compound; symmetry; method; result
ZnHF6; C2/m; ML-r²SCAN+rVV10; effective mass (holes) 3.7 m0
Ti2CeBr3O3F3; Pm; ML-r2SCAN; effective mass (holes) 1.35 m0
C12H12Cl4N2O2Np; P-1; ML-r²SCAN+rVV10; effective mass (holes) 13.4 m0
Cu2MgRb4GeTe6S6; P212121; ML-r²SCAN+rVV10; effective mass (holes) 3.10 m0
Na6BrCl5; Amm2; ML-r2SCAN; effective mass (holes) 2.68 m0
NaBe2AlS4; Pmn21; an ML model of a calculation of effective masses (r²SCAN on HSE06's structure, without spin-orbit coupling); avg. mh* 1.25 m0
LiCaNaF6; P312; ML-r2SCAN; effective mass (holes) 14.3 m0
Sn3AlSbI8Cl4; P-3; ML-r²SCAN+rVV10; effective mass (holes) 2.19 m0
lithium zinc phosphide; P63mc; ML-r2SCAN; effective mass (holes) 0.46 m0
ReAgNaBr6; P-31c; ML-r²SCAN+rVV10; effective mass (holes) 2.36 m0
AlGaSb2; Pmn21; ML-r²SCAN+rVV10; effective mass (holes) 0.311 m0
LiTiHF6; P1; ML-r2SCAN; effective mass (holes) 14.1 m0